rhombohedral ordered CaSn0.5Ge0.5O3 (01-12) in R3, #146 (from the bulk band edges) was studied in ML-HSE, where its E_vac − E_VBM equals 6.64 eV.
Within ML-r²SCAN with HSE06's shift, a-TeO0.72N0.85 (remark: a learned potential made the glass; this method failed a lab check) is found to have a predicted Tauc band gap of 2.35 eV.
Within ML-r²SCAN+rVV10, a dilute Sc solute in Sb in R-3m is found to have an enthalpy of dissolution of the solute from its elemental form of -0.68 eV.
Within ML-r²SCAN, Al in Rh at 600 K is found to have a Gibbs free energy of grain boundary segregation of -0.18 eV.
amorphous Bi42B29Al19Si10 oxide was studied in ML-r²SCAN (remark: a learned potential made the glass), where its static dielectric constant equals 13.6.
monoclinic ZrCr2Se4 in C2/m, #12 was studied in ML-r²SCAN, where its predicted VBM–CBM gap equals 0.00 eV.
Within ML-r²SCAN, orthorhombic PtV6C4 in Cmcm, #63 is found to have a predicted VBM–CBM gap of 0.00 eV.
The (110) surface of Tl4CdV5O15Cl in P4 was studied in ML-r²SCAN+rVV10, where its E_vac − E_VBM equals 6.57 eV.